{"formula": "Rb2Cu2HfTe4", "sg": "P42/mcm", "case": "missing rubidium atom, growth conditions most conducive to defect formation", "xc": "ML-r2SCAN+rVV10 with HSE06 band edges", "remark": "further charges may be stable", "formation energy (E_F = E_g/2) [eV]": 0.02}
{"formula": "LiMg3AlTe5", "sg": "C222", "case": "rubidium substitutional on magnesium", "xc": "an ML model of the study of a defect (r2SCAN, against HSE06's band edges, with one trapped carrier's self-interaction removed)", "remark": "further charges may be stable", "formation energy of the defect with the Fermi level at mid-gap, under growth conditions that favour it [eV]": 1.35}
{"formula": "GdTaO4", "sg": "P21/c", "case": "sulfur interstitial defect", "xc": "an ML model of the study of a defect (r2SCAN, against HSE06's band edges)", "remark": "further charges may be stable", "formation energy of the defect with the Fermi level at mid-gap, under growth conditions that favour it [eV]": 3.32}
{"formula": "BiInO3", "sg": "Pna21", "case": "interstitial In, in the growth that favours it most", "xc": "ML-r2SCAN with HSE06 band edges", "remark": "further charges may be stable", "formation energy (E_F = E_g/2) [eV]": 4.28}